Machine-learning estimates, not calculations

According to ML-predicted HSE06, Cd_i in the +2 charge state in ZrO2 (monoclinic) has a diffusion barrier of 2.33 eV.
According to estimated r2SCAN, the interstitial N atom with charge +1 in zinc-blende ZnTe has a rate-limiting migration barrier of 0.81 eV.
According to surrogate HSE06, the Mo_In-V_O complex in bixbyite In2O3 in Ia-3 (remark: shallow levels aren't counted) has a transition level above valence band (+3/+2) of 2.01 eV.
At the ML-estimated HSE06 level, a complex of niobium at a gallium site and oxygen on the phosphorus site in zinc-blende GaP (remark: shallow levels aren't counted) shows a +1/0 ionization level above the VBM of 1.34 eV.
At the ML-estimated HSE06 level, a vacancy left by a missing Si atom in the first coordination shell of Cl occupying one C site in 3C-SiC shows a stabilization energy of the pair in Cl_C(+1) + v_Si(-1) + e⁻ → Cl_C–v_Si(-1) of 5.05 eV.
According to ML-HSE06, germanium at a tin site next to substitutional zinc on the tin sublattice in rutile SnO2 has a binding energy (positive if they attract) (Fermi level at the valence band's top) of 0.13 eV.
At the ML-r2SCAN level, Fe atom at an interstitial site in charge state +3 in HfO2 (polar orthorhombic) shows a rate-limiting migration barrier of 2.95 eV.
At the ML-HSE06 level, interstitial Be next to interstitial Li in alpha-GaN (remark: shallow levels aren't counted) shows a +3/+1 level relative to the VBM of 2.88 eV.
According to ML-predicted HSE06, the nearest-neighbour pair of a single Fe atom replacing Ga and the Na_Ga substitutional defect in β-Ga2O3 has a binding energy at E_F = the host's own trapped hole's level of 0.2 eV.
According to estimated HSE06, the Ti_Zn substitutional defect next to Sn at a site normally held by Zn in wurtzite ZnO has a complex binding energy for total charge +4 of -1.61 eV.
At the ML-predicted HSE06 level, a vacancy on the Si site beside Zn replacing a Si atom in beta-Si3N4 in P63/m (remark: shallow levels aren't counted) shows a ε(+1/0) − E_V of 0.22 eV.
At the surrogate HSE06 level, a S_Si substitution paired with a Co interstitial in silicon shows a binding energy evaluated at the conduction band's bottom of 0.98 eV.
At the ML-predicted HSE06 level, a complex of Se at a site normally held by O and the K_i defect at nearest-neighbour separation in α-Al2O3 (remark: shallow levels aren't counted) shows a (+1/-1) level measured from the valence band maximum of 7.49 eV.
At the estimated HSE06 level, the nearest-neighbour pair of substitutional Fe on the La site and one Al atom in place of a host La atom in hexagonal La2O3 in P-3m1 (remark: shallow levels aren't counted) shows a position of the +2/+1 level above the VBM of 0.67 eV.
At the surrogate HSE06 level, Te substituting for S with Ca substituting for Mo as its nearest neighbour in 2H-MoS2 in P63/mmc shows a binding energy when E_F lies at the valence band's top of 0.77 eV.
At the surrogate r2SCAN level, vacancy-mediated Y_Ge (V_Ge partner) in charge state +3 in Ge (diamond-cubic) shows an activation energy for migration of 1.73 eV.